ML-r²SCAN predicts that Sr6TaTiAl5 (#194) has a reflectance (dip in reflectance) of 46.2 %.